Estimates for ideal, clean interfaces

{"compound": "Pd7Se4(110)/Pt6Si5(001) stack", "method": "ML-predicted r2SCAN+rVV10", "work of separation [J/m^2]": 2.42}
{"compound": "titanium aluminide (101)/Zr-terminated calcium zirconate (010) (orthorhombic perovskite type)", "method": "ML-predicted r2SCAN+rVV10", "remark": "this method failed a lab check: a work of adhesion's change between two substrates", "work of separation [J/m^2]": 1.85}
{"compound": "Pm-3m HoHg(110) on R-3m B6O(01-12)", "method": "ML-predicted r2SCAN+rVV10", "remark": "this method failed a lab check: work of separation", "work of separation [J/m^2]": 3.06}
{"compound": "Sr3SnO(110)/tin monoxide (001) stack", "method": "ML-predicted r2SCAN+rVV10", "remark": "this method failed a lab check: work of separation", "work of separation [J/m^2]": 0.49}
{"compound": "titanium monoboride (210)/trinickel phosphide (100) stack", "method": "ML-predicted r2SCAN+rVV10", "work of separation [J/m^2]": 4.4}
{"compound": "sodium(111)/lanthanum oxysulfide (0001) stack", "method": "ML-predicted r2SCAN+rVV10", "remark": "this method failed a lab check: work of separation", "work of separation [J/m^2]": 0.39}
{"compound": "Cmce KO(010) on Fm-3m CaF2(110)", "method": "ML-predicted r2SCAN+rVV10", "work of separation [J/m^2]": 0.56}
{"compound": "palladium monosilicide (011)/Zr3Al3C5(0001) stack", "method": "ML-predicted r2SCAN+rVV10", "work of separation [J/m^2]": 2.68}
{"compound": "SrPd5(0001)/actinium(111) stack", "method": "ML-predicted r2SCAN+rVV10", "work of separation [J/m^2]": 3.96}
{"compound": "Fm-3m Yb(110) on Pm-3m HfIr3(111)", "method": "ML-predicted r2SCAN+rVV10", "work of separation [J/m^2]": 2.73}
{"compound": "scandium diboride (10-11)/Co2FeAl(110) stack", "method": "ML-predicted r2SCAN+rVV10", "work of separation [J/m^2]": 3.77}
{"compound": "cobalt monosilicide (111)/tetrairon nitride (111) stack", "method": "ML-predicted r2SCAN+rVV10", "work of separation [J/m^2]": 4.27}
{"compound": "scandium trialuminide (100)/tantalum monoboride (010) stack", "method": "ML-predicted r2SCAN+rVV10", "work of separation [J/m^2]": 3.9}
{"compound": "beryllium(0001)/B-terminated yttrium diboride (0001) (aluminium diboride type)", "method": "ML-predicted r2SCAN+rVV10", "remark": "this method has passed no lab check, and failed one on pairs that react", "work of separation [J/m^2]": 4.35}
{"compound": "gold(001)/lanthanum aluminate (11−20) (rhombohedral perovskite type)", "method": "ML-predicted r2SCAN+rVV10", "remark": "this method failed a lab check: a work of adhesion's change between two substrates", "work of separation [J/m^2]": 0.88}
{"compound": "PdCu3(100)/niobium-germanium(100) stack", "method": "ML-predicted r2SCAN+rVV10", "work of separation [J/m^2]": 3.91}
{"compound": "B13C2(01-12)/cadmium diphosphide (110) stack", "method": "ML-predicted r2SCAN+rVV10", "remark": "this method failed a lab check: work of separation", "work of separation [J/m^2]": 2.66}
{"compound": "P-3m1 TiTe2(0001) on I-42d CdSiAs2(110)", "method": "ML-predicted r2SCAN+rVV10", "remark": "this method failed a lab check: work of separation", "work of separation [J/m^2]": 0.24}
{"compound": "zinc(0001)/Re-terminated rhenium diboride (0001) (rhenium diboride type)", "method": "ML-predicted r2SCAN+rVV10", "remark": "this method has passed no lab check, and failed one on pairs that react", "work of separation [J/m^2]": 3.09}
{"compound": "Ti3AlN(100)/La4Ti3O12(0001) stack", "method": "ML-predicted r2SCAN+rVV10", "remark": "this method failed a lab check: work of separation", "work of separation [J/m^2]": 1.63}
{"compound": "gallium arsenide (110)/CaNb2O4(100) stack", "method": "ML-predicted r2SCAN+rVV10", "work of separation [J/m^2]": 0.96}
{"compound": "Fm-3m PaAs(100) on Cmce CoGe2(110)", "method": "ML-predicted r2SCAN+rVV10", "work of separation [J/m^2]": 2.76}
{"compound": "Pbam Y4C5(100) on Pnma Nb2C(011)", "method": "ML-predicted r2SCAN+rVV10", "work of separation [J/m^2]": 1.77}
{"compound": "ditungsten carbide (101)/BaAg5(10-10) stack", "method": "ML-predicted r2SCAN+rVV10", "work of separation [J/m^2]": 2.79}
{"compound": "hafnium monosilicide (001)/Sr2SnS4(010) stack", "method": "ML-predicted r2SCAN+rVV10", "remark": "this method failed a lab check: work of separation", "work of separation [J/m^2]": 1.05}
{"compound": "bcc tungsten(110)/bismuth phosphate (10-10) stack", "method": "ML-predicted r2SCAN+rVV10", "remark": "this method failed a lab check: work of separation", "work of separation [J/m^2]": 1.68}
{"compound": "Fm-3m Co2FeAl(110) on Pm-3m YPd3(100)", "method": "ML-predicted r2SCAN+rVV10", "work of separation [J/m^2]": 3.62}
{"compound": "Mn2Au(001)/Rb2CaH4(001) stack", "method": "ML-predicted r2SCAN+rVV10", "remark": "this method failed a lab check: work of separation", "work of separation [J/m^2]": 0.57}
{"compound": "tantalum diboride (10-11)/zinc telluride (110) stack", "method": "ML-predicted r2SCAN+rVV10", "remark": "this method failed a lab check: work of separation", "work of separation [J/m^2]": 0.89}
{"compound": "LaZn(100)/nickel monosilicide (001) stack", "method": "ML-predicted r2SCAN+rVV10", "work of separation [J/m^2]": 3.08}
{"compound": "titanium(0001)/LaPd3(110) stack", "method": "ML-predicted r2SCAN+rVV10", "work of separation [J/m^2]": 4.1}
{"compound": "boron arsenide (111)B/InGaO3(0001) stack", "method": "ML-predicted r2SCAN+rVV10", "work of separation [J/m^2]": 3.14}